# Surrogate-model predictions for known or invented materials (not first-principles results)

[ML-r²SCAN] Rh2Ti3F3 (P-62m, hexagonal): bulk modulus K = 109 GPa
[ML-r2SCAN+rVV10] AlSrCeN (Cmcm, orthorhombic): bulk modulus K = 57 GPa
[ML-r²SCAN] V3Ta5Ba2O11N (Amm2, orthorhombic): bulk modulus K = 199 GPa
[ML-r²SCAN] AuLiSi2Cl6 (R-3, rhombohedral): bulk modulus K = 8.6 GPa
[ML-r2SCAN+U] WMn2O5 (P-1, triclinic): bulk modulus K = 101 GPa
[ML-r²SCAN] Ag3Cu9Co9Zn (I-42d, tetragonal): bulk modulus K = 157 GPa
[ML-r²SCAN] Ta6MoSe4S3 (P4/mmm): bulk modulus K = 52 GPa
[ML-r²SCAN] Rh4Ca2GeSb3 (P-4m2, tetragonal): bulk modulus K = 114 GPa